| Crystal | Symmetry | Theory | Static dielectric constant ε0 |
|---|---|---|---|
| Ag2PdAu2F12 | P1 | ML-DFT (r2SCAN) | 7 |
| SnLa2Ti4O12 | Amm2 | ML-hybrid DFT (HSE06) | 58 |
| Gd2(SeO4)3 | Pbcn | ML-hybrid DFT (HSE06) | 6.4 |
| BaSr2IF5 | P4/nmm | ML-DFT (r2SCAN) | 9 |
| Na4CrMo4W6O35 | Pnma | ML-r2SCAN and HSE06 | 17 |
| NaNi | Fm-3m | ML-hybrid DFT (HSE06) | 13 |
| Ca3FeScSi3O12 | Ia-3 | ML-r2SCAN+U and HSE06 | 12 |
| Tl2MnTiTe4 | Cmc21 | ML-r2SCAN+rVV10 and PBEsol+U | 32 |
| Mn3Nb6O11 | P-3m1 | ML-r2SCAN+U and HSE06 | 14 |
| YCrO4 | C2/c | ML-PBEsol+U | 17 |
| Na2Co(SeO4)2·2H2O | P-1 | ML-r2SCAN+U and HSE06 | 7 |
| Li3Cu3Sb6O16 | P21 | ML-r2SCAN+U, with HSE06's ε∞ | 16 |
| Cs2TlYBr6 | P21/m | ML-r2SCAN and r2SCAN+rVV10 | 9 |
| ordered Sn0.25Ge0.25Si0.5 | I-42d | ML-DFT (r2SCAN) | 14 |
| Ag2MnTi2S6 | P-31m | ML-HSEsol | 45 |
| CsPrSe2 | R-3m | ML-r2SCAN and r2SCAN+rVV10 | 12 |
| AuCrS2 | R-3m | ML-r2SCAN and PBEsol+U | 12 |
| NiAl2Te4 | R-3m | ML-r2SCAN+rVV10 | 11 |
| LaAgV4O12 | P21/c | ML-DFT (r2SCAN) | 13 |
| NH4Al(MnO3)(OH)2 | Pnma | ML-r2SCAN and r2SCAN+rVV10 | 7 |
| Ca3MgGe5O14 | P321 | ML-DFT (r2SCAN) | 15 |
| ZnBeGe2As4 | I-4 | ML-r2SCAN and r2SCAN+rVV10 | 13 |
| Li4(OH)3Br | P21/m | ML-DFT (r2SCAN) | 4.5 |
| rhenium(VII) oxide | P-1 | ML-DFT (r2SCAN) | 6.5 |